Values estimated by a neural network for materials that may not exist.

We ran ML-r2SCAN on Y₃Zr₂AlGe₃Rh₅ (P1, triclinic) and found that its predicted E_gap is 0.00 eV.
When a neutral Se vacancy in K3Ga3PoSe5 (P21/m) (Se-rich) is calculated with ML-r2SCAN, the formation enthalpy is 2.43 eV.
When Ru3Sr on amorphous ZrO2 is calculated with ML-r2SCAN (remark: a learned potential made the glass), the unrelaxed work of adhesion is 2.42 J m-2.
When Mg₃Te₂S (101̄3) (P3m1, trigonal) is calculated with ML-r²SCAN+rVV10, the γ_surf is 0.53 J m-2.
We ran ML-r2SCAN on CuH₄CBrO₂ (010) (P1̄, triclinic) and found that its γ_surf is 0.10 J m-2.
We ran ML-r2SCAN on BaSiV₂O₈ (P3̄, trigonal) (remark: without LO-TO splitting) and found that its highest-frequency Γ mode without LO–TO splitting is 1020 cm^-1.
When Sn₅InZr₆Sb₄Te₂ (Pmm2, orthorhombic) is calculated with ML-r2SCAN, the shear modulus is 54 GPa.
We ran ML-r²SCAN+rVV10 on amorphous germanium-silicon-antimony-tellurium (41 at.% Ge, 23 at.% Si, 14 at.% Sb and 22 at.% Te) (remark: a learned potential made the glass) and found that its Young modulus is 50.5 GPa.
We ran ML-r2SCAN on crystalline Zr3BaC4 on amorphous Al2O3 with 7 O/nm² between them (remark: a learned potential made the glass) and found that its unrelaxed work of adhesion is 1.87 J m-2.
When Co(OH)₂ (2L) is calculated with ML-r²SCAN+rVV10 (remark: this method failed a lab check), the reversible work of separation per unit interface area is 0.621 J m-2.
We ran ML-HSEsol on Mg₃K₂H₈ (C2/m, monoclinic) and found that its predicted E_gap is 4.45 eV.
When Sr and Y on each other's sites in SrY2O4 (Pnma) (charge: 0) is calculated with ML-r2SCAN, the formation energy of a pair of neighbouring anti-site defects is 1.39 eV.
When CuAgFr₂Br₄ (Fddd, orthorhombic) is calculated with ML-r²SCAN+rVV10, the electron effective mass is 0.33 m_e.
When Tl₂ZnC₂S₆ (R3̄, rhombohedral) is calculated with ML-r²SCAN+rVV10, the formation energy per atom is -0.22 eV/atom.
When CaPS₃ (2L) is calculated with ML-r²SCAN+rVV10 (remark: this method failed a lab check), the reversible work of separation per unit interface area is 0.203 J m-2.
When YMg3InSi6 (Cmcm) is calculated with ML-r2SCAN, the bulk elastic modulus is 69 GPa.